| formula | functional | remark | result |
|---|---|---|---|
| Pr2O2Te(103)/LaCuOS(102) heterointerface, lattice match 2 | ML-r2SCAN+rVV10 with HSE06 band edges | 4f levels left out | VBO (Pr2O2Te relative to LaCuOS) 0.22 eV |
| F-43m InP(110) on I-42d CuBS2(101) | ML-r2SCAN+rVV10 with HSE06 band edges | - | VBO (InP relative to CuBS2) 0.10 eV |
| Fm-3m SrO(100) on F-43m CdTe(100), fit 2 | ML-r2SCAN+rVV10 with HSE06 band edges | - | VBO (SrO relative to CdTe) -1.45 eV |
| ZnSiN2(010)/SnO(001) heterointerface | ML-r2SCAN+rVV10 with HSE06 band edges | - | VBO (ZnSiN2 relative to SnO) -1.83 eV |
| Bi2O2Se(103)/ZnIn2Se4(100) heterointerface | ML-r2SCAN+rVV10 with HSE06 band edges | - | VBO (Bi2O2Se relative to ZnIn2Se4) 0.59 eV |
| I4/mmm BaO2(001) on Fm-3m PbS(100) | ML-r2SCAN+rVV10 with HSE06 band edges | - | VBO (BaO2 relative to PbS) -1.56 eV |
| BaTe3(100)/trigonal SiO2(10-10) heterointerface | ML-r2SCAN+rVV10 with HSE06 band edges | - | VBO (BaTe3 relative to SiO2) 4.14 eV |
| In2Ge2O7(110)/Bi2Te3(0001) heterointerface, lattice match 2 | ML-r2SCAN+rVV10 with HSE06 band edges | - | VBO (In2Ge2O7 relative to Bi2Te3) -2.88 eV |
| PbO(100)/TaBO4(110) heterointerface | ML-r2SCAN+rVV10 with HSE06 band edges | - | VBO (PbO relative to TaBO4) 3.80 eV |
| monoclinic BiVO4(11-1)/Sr3Nb2O8(01-12) (R-3m) heterointerface | ML-r2SCAN+rVV10 with HSE06 band edges | - | VBO (BiVO4 relative to Sr3Nb2O8) 0.78 eV |
| F-43m GaP(100) on F-43m GaP(100), fit 2 | ML-r2SCAN+rVV10 with HSE06 band edges | - | VBO (film relative to the substrate) -0.04 eV |
| Sb2S3(100)/CuBS2(101) heterointerface | ML-r2SCAN+rVV10 with HSE06 band edges | - | VBO (Sb2S3 relative to CuBS2) -0.57 eV |
| SnF4(001)/AlSb(110) heterointerface | ML-r2SCAN+rVV10 with HSE06 band edges | - | VBO (SnF4 relative to AlSb) -5.20 eV |
| GaP(100)/Bi2Se3(0001) heterointerface | ML-r2SCAN+rVV10 with HSE06 band edges | - | VBO (GaP relative to Bi2Se3) 0.77 eV |
| BaMoO4(101)/trigonal SiO2(10-10) heterointerface | ML-r2SCAN+rVV10 with HSE06 band edges | - | VBO (BaMoO4 relative to SiO2) 0.26 eV |
| P-31m CaSb2O6(11-20) on R-3c LaAlO3(10-11) | ML-r2SCAN+rVV10 with HSE06 band edges | - | VBO (CaSb2O6 relative to LaAlO3) -0.78 eV |
| PbZrO3(001)/MnO2(100) heterointerface | ML-r2SCAN+rVV10 with HSE06 band edges | - | VBO (PbZrO3 relative to MnO2) 0.51 eV |
| CaGeN2(110)/CaO(100) heterointerface | ML-r2SCAN+rVV10 with HSE06 band edges | - | VBO (CaGeN2 relative to CaO) 1.32 eV |
| Be2C(111)/CdP2(100) heterointerface | ML-r2SCAN+rVV10 with HSE06 band edges | - | VBO (Be2C relative to CdP2) 0.68 eV |
| MgWO4(110)/PbZrO3(100) heterointerface | ML-r2SCAN+rVV10 with HSE06 band edges | - | VBO (MgWO4 relative to PbZrO3) -2.59 eV |
| R3c Ag3AsSe3(11-20) on R-3c Ga2O3(01-12) | ML-r2SCAN+rVV10 with HSE06 band edges | - | VBO (Ag3AsSe3 relative to Ga2O3) 3.13 eV |
| LiCl(100)/Li2O(111) heterointerface | ML-r2SCAN+rVV10 with HSE06 band edges | - | VBO (LiCl relative to Li2O) -2.11 eV |
| La2Hf2O7(110)/BaSnO3(100) heterointerface | ML-r2SCAN+rVV10 with HSE06 band edges | - | VBO (La2Hf2O7 relative to BaSnO3) 0.01 eV |
| NaMgF3(010)/GaAs(100) heterointerface | ML-r2SCAN+rVV10 with HSE06 band edges | - | VBO (NaMgF3 relative to GaAs) -5.76 eV |